Surrogate-model predictions

monoclinic gallium(III) oxide, Zn–Co complex (Zn<sub>Ga</sub>–Co<sub>i</sub>) by ML-predicted DFT-HSE06 → E<sub>b</sub> (energy cost of separating the pair) for E<sub>F</sub> at midgap 1.2 eV
wurtzite GaN [P63mc], Be on Ga's site next to interstitial Cr by surrogate DFT-HSE06 → E<sub>b</sub> (energy cost of separating the pair) for E<sub>F</sub> at the CBM 1.01 eV
α-aluminum oxide, Hf–Y complex (HfAl–YAl) by ML-estimated DFT-HSE06 → E<sub>b</sub> (energy cost of separating the pair) for neutral defects 0.5 eV
silicon-I, Sb–Zn complex (SbSi–ZnSi) by ML-estimated DFT-HSE06 → E<sub>b</sub> (energy cost of separating the pair) for Sb<sub>Si</sub><sup>•</sup> + Zn<sub>Si</sub>′ ⇌ (Sb<sub>Si</sub>–Zn<sub>Si</sub>)<sup>×</sup> 0.87 eV
alpha-quartz SiO2 [P3221], As on O's site next to N on O's site by ML-DFT-HSE06 → E<sub>b</sub> (energy cost of separating the pair) for As<sub>O</sub>′ + N<sub>O</sub>′ ⇌ (As<sub>O</sub>–N<sub>O</sub>)′′ -0.59 eV
cassiterite (tin dioxide), Be–Sn complex (Be<sub>Sn</sub>–Sn<sub>i</sub>) by ML-predicted DFT-HSE06 → E<sub>b</sub> (energy cost of separating the pair) for Be<sub>Sn</sub>′′ + Sn<sub>i</sub><sup>••</sup> ⇌ (Be<sub>Sn</sub>–Sn<sub>i</sub>)<sup>×</sup> 3.8 eV
o-hafnia [Pca2<sub>1</sub>], K–N complex (K<sub>i</sub>–N<sub>i</sub>) by surrogate DFT-HSE06 → E<sub>b</sub> (energy cost of separating the pair) for K<sub>i</sub><sup>•</sup> + N<sub>i</sub>′ ⇌ (K<sub>i</sub>–N<sub>i</sub>)<sup>×</sup> 0.49 eV
diamond-cubic germanium [Fd-3m], B–F complex (B<sub>Ge</sub>–F<sub>i</sub>) by ML-estimated DFT-HSE06 → E<sub>b</sub> (energy cost of separating the pair) for B<sub>Ge</sub>′ + F<sub>i</sub><sup>•</sup> ⇌ (B<sub>Ge</sub>–F<sub>i</sub>)<sup>×</sup> 0.72 eV